ML-r²SCAN gives amorphous Ge29Sb47Se24 (remark: a learned potential made the glass) a static dielectric constant ε0 of 33.
ML-r²SCAN predicts that an amorphous SiO2–HfO2 dielectric stack incorporating a layer of Bi–Lu–O with cation fractions of 50% Bi and 50% Lu (remark: a learned potential made the glass; this method failed a lab check; the HfO2 is largely crystalline) has a threshold-voltage change (ΔVTH) of -0.51 V.
ML-r2SCAN+rVV10 predicts that amorphous B13C49N13H25 (density 2.918 g/cm³) (remark: a learned potential made the glass) has a Young's modulus of 531 GPa.
ML-r²SCAN predicts that the ZrO2/NiTl interface, interfacial oxygen 4.5 nm⁻² (remark: a learned potential made the glass) has a work of separation W_sep without relaxation of 1.6 J/m2.